Estimates for ideal, clean interfaces

With estimated r²SCAN+rVV10, we obtain for niobium pentoxide (100) (C2/c) on dicalcium silicate (010) (Pnma) a W_sep of 1.58 J/m2. With estimated r²SCAN+rVV10, we obtain for I4/mmm HfH2(101) on P21/c Pt5Se4(001) a W_sep of 1.76 J/m2. Calculations on Cmcm Sr2Ta2O7(010) on F-43m AlP(100) with estimated r²SCAN+rVV10 yield a W_sep of 1.1 J/m2. Calculations on MgAg(110) (Pm3̄m) on hafnium dihydride (112) (I4/mmm) with estimated r²SCAN+rVV10 yield a W_sep of 2.14 J/m2. Calculations on Nb₄N₅(100) (I4/m) on molybdenum digermanide (001) (Pnma) with estimated r²SCAN+rVV10 yield a W_sep of 2.48 J/m2. With estimated r²SCAN+rVV10, we obtain for Pnma TiB(210) on P6/mmm NbAu2(10-10) a W_sep of 4.39 J/m2. Calculations on titanium monoboride (001) (Pnma) on ruthenium diboride (100) (Pmmn) with estimated r²SCAN+rVV10 yield a W_sep of 4.41 J/m2. Calculations on rhodium(111)/magnesium silicon nitride (100) (β-NaFeO2 type) with estimated r²SCAN+rVV10 (remark: this method failed its lab check) yield a W_sep of 2.61 J/m2.